According to ML-HSE06, CeSb(PO4)3 (R3c) has an ε_inf of 2.9. At the ML-r²SCAN with HSE06 band edges level, a CaAu₅ contact on SiGe(100) (remark: this method failed a lab check) shows an n-type SBH of 0.6 eV.